{"compound": "WIn₂GeO₆", "space_group": "R3, no. 146", "method": "ML-r²SCAN+U", "11 component of the elastic stiffness tensor in Voigt notation [GPa]": 191}
{"compound": "Ge₂₁H₂₁OP", "space_group": "R3, no. 146", "method": "ML-r²SCAN+rVV10", "11 component of the elastic stiffness tensor in Voigt notation [GPa]": 35}
{"compound": "SiCo₃Ta₄", "space_group": "Pm, no. 6", "method": "ML-r2SCAN", "11 component of the elastic stiffness tensor in Voigt notation [GPa]": 367}
{"compound": "SrLaSi₆", "space_group": "P4/mmm, no. 123", "method": "ML-r2SCAN", "11 component of the elastic stiffness tensor in Voigt notation [GPa]": 128}
{"compound": "Pt₃Se₄", "space_group": "C2/m, no. 12", "method": "ML-r2SCAN", "11 component of the elastic stiffness tensor in Voigt notation [GPa]": 142}
{"compound": "Y₂₄Cu₇VO₄₈", "space_group": "P1, no. 1", "method": "ML-r²SCAN+U", "11 component of the elastic stiffness tensor in Voigt notation [GPa]": 239}
{"compound": "GaMgMoRh", "space_group": "P-6m2", "method": "ML-r2SCAN", "11 component of the elastic stiffness tensor in Voigt notation [GPa]": 267}
{"compound": "Sr3LiLaNb18Mo3", "space_group": "R3", "method": "ML-r2SCAN", "11 component of the elastic stiffness tensor in Voigt notation [GPa]": 153}
{"compound": "Hf₅Sc₁₅Ag₆Au₄", "space_group": "P4/mmm, no. 123", "method": "ML-r2SCAN", "11 component of the elastic stiffness tensor in Voigt notation [GPa]": 150}
{"compound": "Hf7Te12", "space_group": "C2/m", "method": "ML-r²SCAN+rVV10", "11 component of the elastic stiffness tensor in Voigt notation [GPa]": 84}
{"compound": "In5Pd2Pb5Au3", "space_group": "Pnma", "method": "ML-r2SCAN", "11 component of the elastic stiffness tensor in Voigt notation [GPa]": 91}
{"compound": "CaPd(AlO₃)₂", "space_group": "R3̄, no. 148", "method": "ML-r2SCAN", "11 component of the elastic stiffness tensor in Voigt notation [GPa]": 307}
{"compound": "CaAuWTe₃", "space_group": "P2₁/m, no. 11", "method": "ML-r²SCAN+rVV10", "11 component of the elastic stiffness tensor in Voigt notation [GPa]": 68}
{"compound": "Pt₂RhTa₃", "space_group": "R3̄m, no. 166", "method": "ML-r2SCAN", "11 component of the elastic stiffness tensor in Voigt notation [GPa]": 411}
{"compound": "CrRh₂Pt", "space_group": "I4̄m2, no. 119", "method": "ML-r2SCAN", "11 component of the elastic stiffness tensor in Voigt notation [GPa]": 347}
{"compound": "Sr₄In₂Re₂CN₇", "space_group": "P1̄, no. 2", "method": "ML-r2SCAN", "11 component of the elastic stiffness tensor in Voigt notation [GPa]": 122}
{"compound": "AcCa5Mg6", "space_group": "Cmmm", "method": "ML-r2SCAN", "11 component of the elastic stiffness tensor in Voigt notation [GPa]": 58}
{"compound": "Sc₆CoIr₅", "space_group": "Cmmm, no. 65", "method": "ML-r2SCAN", "11 component of the elastic stiffness tensor in Voigt notation [GPa]": 280}
{"compound": "SmPdTl", "space_group": "P6̄2m, no. 189", "method": "ML-r2SCAN", "11 component of the elastic stiffness tensor in Voigt notation [GPa]": 124}
{"compound": "Cu₄MnS₄", "space_group": "P4̄3m, no. 215", "method": "ML-r2SCAN", "11 component of the elastic stiffness tensor in Voigt notation [GPa]": 109}
{"compound": "Cs₂WO₄", "space_group": "Pnma, no. 62", "method": "ML-r²SCAN+rVV10", "11 component of the elastic stiffness tensor in Voigt notation [GPa]": 36}
{"compound": "Ba₂La₃Mn₄P₅", "space_group": "Immm, no. 71", "method": "ML-r2SCAN", "11 component of the elastic stiffness tensor in Voigt notation [GPa]": 110}
{"compound": "Na₂PaBr₆", "space_group": "P3̄m1, no. 164", "method": "ML-r²SCAN+U", "11 component of the elastic stiffness tensor in Voigt notation [GPa]": 28}
{"compound": "Mg₂Zn₃Co₃Ni₂", "space_group": "Pmn2₁, no. 31", "method": "ML-r2SCAN", "11 component of the elastic stiffness tensor in Voigt notation [GPa]": 203}